Estimates for ideal, clean interfaces

{"compound": "Ti2N (110) [P4_2/mnm]/BaTe2 (100) [I4/mcm] interface", "method": "ML-r2SCAN+rVV10", "remark": "this method failed a lab check: work of separation", "work per unit area to separate the interface into two free surfaces [J/m²]": 2.6}
{"compound": "PdCu3 (111) [Pm-3m]/Ti (0001) [P6_3/mmc] interface", "method": "ML-r2SCAN+rVV10", "work per unit area to separate the interface into two free surfaces [J/m²]": 4.4}
{"compound": "I-4 Zr3Te(110) on R-3m CdCN2(01-12)", "method": "ML-r2SCAN+rVV10", "remark": "this method failed a lab check: work of separation", "work per unit area to separate the interface into two free surfaces [J/m²]": 2.7}
{"compound": "BeAl2O4 (100) [Pnma]/PbI2 (0001) [P6_3mc] [4H polytype] interface", "method": "ML-r2SCAN+rVV10", "work per unit area to separate the interface into two free surfaces [J/m²]": 0.4}
{"compound": "Tl(0001) on N-ended Ta2N(−12−11) (ε-Fe2N structure)", "method": "ML-r2SCAN+rVV10", "remark": "this method has passed no lab check, and failed one on pairs that react", "reversible work per unit area to separate the interface into two free surfaces [J/m²]": 1.4}
{"compound": "SrF2 (110) [Fm-3m]/BaTiO3 (010) [Amm2] interface", "method": "ML-r2SCAN+rVV10", "work per unit area to separate the interface into two free surfaces [J/m²]": 0.9}
{"compound": "Y2BiO2 (001) [I4/mmm]/Cu2CdGeTe4 (103) [I-42m] interface", "method": "ML-r2SCAN+rVV10", "remark": "this method failed a lab check: work of separation", "work per unit area to separate the interface into two free surfaces [J/m²]": 2.4}
{"compound": "Cmcm HfGe2(021) on Pm-3m VIr3(100)", "method": "ML-r2SCAN+rVV10", "work per unit area to separate the interface into two free surfaces [J/m²]": 4.3}
{"compound": "CuPd(110) on CaO(110) (rock salt structure)", "method": "ML-r2SCAN+rVV10", "remark": "this method failed a lab check: a work of adhesion's change between two substrates", "reversible work per unit area to separate the interface into two free surfaces [J/m²]": 1.7}
{"compound": "I4/mmm ZrH2(101) on Fm-3m Co2MnAl(100)", "method": "ML-r2SCAN+rVV10", "work per unit area to separate the interface into two free surfaces [J/m²]": 3.1}
{"compound": "CaCN2 (01-12) [R-3m]/FeS2 (100) [Pa-3] interface", "method": "ML-r2SCAN+rVV10", "work per unit area to separate the interface into two free surfaces [J/m²]": 0.5}
{"compound": "TiGe2 (111) [Fddd]/Ru2Si (100) [Pnma] interface", "method": "ML-r2SCAN+rVV10", "work per unit area to separate the interface into two free surfaces [J/m²]": 3.9}
{"compound": "TiIr3 (110) [Pm-3m]/Y2BiO2 (103) [I4/mmm] interface", "method": "ML-r2SCAN+rVV10", "work per unit area to separate the interface into two free surfaces [J/m²]": 2.2}
{"compound": "Zr2InN (0001) [P6_3/mmc]/WSe2 (0001) [P6_3/mmc] interface", "method": "ML-r2SCAN+rVV10", "remark": "this method failed a lab check: work of separation", "work per unit area to separate the interface into two free surfaces [J/m²]": 1.8}
{"compound": "ScPd3 (111) [Pm-3m]/TmIn3 (111) [Pm-3m] interface", "method": "ML-r2SCAN+rVV10", "work per unit area to separate the interface into two free surfaces [J/m²]": 2.7}
{"compound": "Cmcm ZrSi(001) on P-3m1 MgBe2N2(0001)", "method": "ML-r2SCAN+rVV10", "remark": "this method failed a lab check: work of separation", "work per unit area to separate the interface into two free surfaces [J/m²]": 1}
{"compound": "Tl (0001) [P6_3/mmc]/MnTe (0001) [P6_3/mmc] interface", "method": "ML-r2SCAN+rVV10", "remark": "this method failed a lab check: work of separation", "work per unit area to separate the interface into two free surfaces [J/m²]": 0.5}
{"compound": "Cu2GeTe3 (101) [Imm2]/Cr2AlC (0001) [P6_3/mmc] interface", "method": "ML-r2SCAN+rVV10", "work per unit area to separate the interface into two free surfaces [J/m²]": 3}
{"compound": "Fm-3m Co2FeAl(111) on P-3m1 AgScSe2(10-10)", "method": "ML-r2SCAN+rVV10", "remark": "this method failed a lab check: work of separation", "work per unit area to separate the interface into two free surfaces [J/m²]": 2.3}
{"compound": "P6/mmm ThNi2(0001) on Pmmn Ag3Sn(100)", "method": "ML-r2SCAN+rVV10", "work per unit area to separate the interface into two free surfaces [J/m²]": 2.5}
{"compound": "NiSi2 (111) [Fm-3m]/GeO2 (10-10) [P3_121] interface", "method": "ML-r2SCAN+rVV10", "remark": "this method failed a lab check: work of separation", "work per unit area to separate the interface into two free surfaces [J/m²]": 2.3}
{"compound": "WSi2 (101) with a Mo (110) overlayer", "method": "ML-r2SCAN+rVV10", "remark": "this method has passed no lab check, and failed one on pairs that react", "reversible work per unit area to separate the interface into two free surfaces [J/m²]": 4.4}
{"compound": "NiSi2 (111) with a Sc (0001) overlayer", "method": "ML-r2SCAN+rVV10", "remark": "this method has passed no lab check, and failed one on pairs that react", "reversible work per unit area to separate the interface into two free surfaces [J/m²]": 3.4}
{"compound": "R-3 Mo3Te4(10-11) on C2/c Ta6S(10-1)", "method": "ML-r2SCAN+rVV10", "work per unit area to separate the interface into two free surfaces [J/m²]": 1.8}
{"compound": "Co (10-10) [P6_3/mmc]/Co2Si (001) [Pnma] interface", "method": "ML-r2SCAN+rVV10", "work per unit area to separate the interface into two free surfaces [J/m²]": 3.9}
{"compound": "Sn (110) [I4_1/amd]/TiSb2 (101) [I4/mcm] interface", "method": "ML-r2SCAN+rVV10", "work per unit area to separate the interface into two free surfaces [J/m²]": 1.3}
{"compound": "YSi2 (001) [I4_1/amd]/Li3Sb (111) [Fm-3m] interface", "method": "ML-r2SCAN+rVV10", "remark": "this method failed a lab check: work of separation", "work per unit area to separate the interface into two free surfaces [J/m²]": 1}
{"compound": "Ti6O (10-10) [P-31c]/FePd (101) [P4/mmm] interface", "method": "ML-r2SCAN+rVV10", "work per unit area to separate the interface into two free surfaces [J/m²]": 4.1}
{"compound": "YAg (110) [Pm-3m]/RbHoO2 (0001) [R-3m] interface", "method": "ML-r2SCAN+rVV10", "remark": "this method failed a lab check: work of separation", "work per unit area to separate the interface into two free surfaces [J/m²]": 0.3}
{"compound": "Cr2AlC (0001) [P6_3/mmc]/Hf (0001) [P6_3/mmc] interface", "method": "ML-r2SCAN+rVV10", "work per unit area to separate the interface into two free surfaces [J/m²]": 5}
{"compound": "Nb4O5 (100) [P4_2/nmc]/Ru7B3 (11-20) [P6_3mc] interface", "method": "ML-r2SCAN+rVV10", "work per unit area to separate the interface into two free surfaces [J/m²]": 4.8}
{"compound": "V3Sb (100) [Pm-3n]/Pt (111) [Fm-3m] interface", "method": "ML-r2SCAN+rVV10", "work per unit area to separate the interface into two free surfaces [J/m²]": 4.7}